Surrogate-model predictions

crystal	symmetry	case	theory	result
hexagonal La2O3	P-3m1	Zr on La's site next to interstitial Co	ML-predicted HSE06	E_bind ((Zr_La–Co_i)⁻² formed from Zr_La⁻¹ + Co_i⁻¹, isolated defects minus complex) 0.57 eV
HfZrO4 (HZO)	Pc, No. 7	strontium replacing hafnium neighboring boron replacing zirconium, ordered alloy	estimated HSE06	E_bind ((B_Zr–Sr_Hf)⁻¹ formed from B_Zr⁻¹ + Sr_Hf⁰, isolated defects minus complex) 1.92 eV
monoclinic hafnium dioxide	-	potassium at an interstitial site neighboring carbon replacing hafnium	estimated HSE06	E_bind ((C_Hf–K_i)⁻¹ formed from C_Hf⁻² + K_i⁺¹, isolated defects minus complex) 1.73 eV
zinc-blende SiGe	F-43m	P on Ge's site next to interstitial Cu, an ordered alloy	ML-HSE06	E_bind ((P_Ge–Cu_i)⁺² formed from P_Ge⁺¹ + Cu_i⁺¹, isolated defects minus complex) -0.28 eV
3C-SiC	F-43m	Se on Si's site next to Ta on Si's site	ML-predicted HSE06	E_bind ((Se_Si–Ta_Si)⁺² formed from Se_Si⁺¹ + Ta_Si⁺¹, isolated defects minus complex) -0.26 eV
monoclinic gallia	-	beryllium replacing gallium neighboring boron replacing gallium	ML-HSE06	E_bind (Fermi level at the host's own trapped hole's level, isolated defects minus complex) 0.25 eV
C-type yttrium(III) oxide	-	sodium at an interstitial site neighboring barium replacing yttrium	surrogate HSE06	E_bind ((Ba_Y–Na_i)⁰ formed from Ba_Y⁻¹ + Na_i⁺¹, isolated defects minus complex) 0.38 eV
zinc-blende indium(III) phosphide	-	selenium replacing phosphorus neighboring rhenium replacing indium	ML-HSE06	E_bind (Fermi level at the conduction band minimum, isolated defects minus complex) 0.24 eV
zinc-blende gallium(III) phosphide	-	vacant phosphorus site neighboring carbon replacing gallium	ML-predicted HSE06	E_bind (neutral pair from neutral constituents, isolated defects minus complex) 2.05 eV
zinc-blende ZnS	-	vacant sulfur site neighboring gallium replacing zinc	ML-estimated HSE06	E_bind (Fermi level at the conduction band minimum, isolated defects minus complex) 1.1 eV
diamond-cubic germanium	Fd-3m, No. 227	lithium at an interstitial site neighboring substitutional barium	ML-HSE06	E_bind ((Ba_Ge–Li_i)⁻¹ formed from Ba_Ge⁻² + Li_i⁺¹, isolated defects minus complex) 0.84 eV
zincite (zinc(II) oxide)	-	zinc self-interstitial neighboring selenium replacing oxygen	ML-HSE06	E_bind ((Se_O–Zn_i)⁺² formed from Se_O⁰ + Zn_i⁺², isolated defects minus complex) 0.29 eV
tetragonal stannous oxide	-	lithium at an interstitial site neighboring nitrogen replacing oxygen	ML-predicted HSE06	E_bind (Fermi level at the valence band maximum, isolated defects minus complex) 0.45 eV
wurtzite AlN	P63mc	Mn on Al's site next to Sn on Al's site	estimated HSE06	E_bind ((Mn_Al–Sn_Al)⁺³ formed from Mn_Al⁺² + Sn_Al⁺¹, isolated defects minus complex) -1.05 eV
diamond cubic Si	Fd-3m	interstitial F next to interstitial Mn	ML-estimated HSE06	E_bind (neutral pair from neutral constituents, isolated defects minus complex) 1.8 eV
zinc-blende aluminum arsenide	-	lanthanum replacing aluminum neighboring fluorine replacing arsenic	estimated HSE06	E_bind (neutral pair from neutral constituents, isolated defects minus complex) 1.38 eV
α-Al2O3	R-3c	C on O's site next to Te on O's site	ML-predicted HSE06	E_bind (neutral pair from neutral constituents, isolated defects minus complex) 1.85 eV
monoclinic ZrO2	P21/c	Ta on Zr's site next to Ta on Zr's site	estimated HSE06	E_bind (Fermi level at the host's own trapped hole's level, isolated defects minus complex) -0.11 eV
Si2N2O	Cmc21	As on O's site next to interstitial Cl	estimated HSE06	E_bind (Fermi level at the valence band maximum, isolated defects minus complex) 0.43 eV
rutile germanium oxide	P4_2/mnm, No. 136	tin replacing germanium neighboring carbon replacing oxygen	surrogate HSE06	E_bind ((C_O–Sn_Ge)⁺⁶ formed from C_O⁺⁶ + Sn_Ge⁰, isolated defects minus complex) -0.13 eV
ZnTe	F-43m	F on Te's site next to interstitial K	ML-estimated HSE06	E_bind (neutral pair from neutral constituents, isolated defects minus complex) 1.74 eV
zinc-blende ZnSe	-	tellurium replacing selenium neighboring aluminum replacing zinc	ML-estimated HSE06	E_bind (neutral pair from neutral constituents, isolated defects minus complex) 0.1 eV
2H-MoS2	P63/mmc	Nb on Mo's site next to a vacancy of S	estimated HSE06	E_bind (Fermi level at the valence band maximum, isolated defects minus complex) 0.06 eV
wurtzite gallium(III) nitride	P6_3mc, No. 186	carbon at an interstitial site neighboring oxygen replacing nitrogen	ML-HSE06	E_bind (Fermi level in the middle of the gap, isolated defects minus complex) 0.01 eV
anatase titania	-	zinc replacing titanium neighboring potassium replacing titanium	surrogate HSE06	E_bind ((K_Ti–Zn_Ti)⁻² formed from K_Ti⁰ + Zn_Ti⁻², isolated defects minus complex) 0.91 eV
alpha-quartz SiO2	P3221	Ge on Si's site next to P on Si's site	ML-predicted HSE06	E_bind (neutral pair from neutral constituents, isolated defects minus complex) 0.66 eV
rhombohedral perovskite lanthanum aluminum oxide	-	sulfur replacing oxygen neighboring boron replacing lanthanum	ML-HSE06	E_bind ((B_La–S_O)⁺⁶ formed from B_La⁰ + S_O⁺⁶, isolated defects minus complex) 2.97 eV
beta-silicon nitride	P6_3/m, No. 176	iron at an interstitial site neighboring a vacant nitrogen site	ML-estimated HSE06	E_bind (Fermi level at the valence band maximum, isolated defects minus complex) -1.32 eV
cubic gallium(III) arsenide	-	gallium-on-arsenic antisite defect neighboring aluminum replacing gallium	surrogate HSE06	E_bind (neutral pair from neutral constituents, isolated defects minus complex) 0.23 eV
zinc-blende gallium antimonide	-	nitrogen at an interstitial site neighboring scandium replacing gallium	ML-predicted HSE06	E_bind (neutral pair from neutral constituents, isolated defects minus complex) 0.33 eV